Surrogate-model predictions

ML-HSE06 hybrid DFT run on diamond cubic Si (Fd-3m), Al on Si's site next to interstitial vanadium (V, which isn't a vacancy) finished: binding energy (neutral pair from neutral constituents, > 0 is attractive) = 1.69 eV
ML-HSE06 run on wurtzite GaN (P63mc), Sc in place of one Ga atom beside substitutional Ca on the Ga sublattice finished: binding energy (positive if they attract) (Ca_Ga(0) + Sc_Ga(0) → Ca_Ga–Sc_Ga(0)) = 0.03 eV
ML-predicted HSE06 run on wurtzite AlN, Cd on Al's site next to interstitial Cr finished: charge-conserving binding energy for Cd_Al(0) + Cr_i(+3) → Cd_Al–Cr_i(+3) = 1.09 eV
ML-HSE06 run on monoclinic HfO2, 1NN complex of the N interstitial with one Ni atom in place of a host Hf atom finished: binding energy of the complex formed via Ni_Hf(-1) + N_i(+2) → Ni_Hf–N_i(+1) = 2.49 eV
estimated HSE06 run on alpha-Al2O3 (R-3c), B on Al's site next to interstitial F (remark: shallow levels aren't counted) finished: transition level above valence band (+2/+1) = 0.36 eV
ML-predicted HSE06 run on α-quartz SiO2, interstitial C beside Y substituting for Si finished: binding energy (positive if they attract) (Y_Si(-1) + C_i(-2) → Y_Si–C_i(-3)) = -0.53 eV
ML-HSE06 run on bulk 2H-WS2, Sn substituting for W paired with interstitial Cl finished: binding energy (positive if they attract) (between neutral defects) = 1.47 eV
ML-HSE06 run on bixbyite In2O3 (Ia-3), first-neighbour pair formed by an interstitial F atom and an extra O atom between lattice sites finished: association energy for F_i(0) + O_i(+1) → F_i–O_i(+1) = 0.77 eV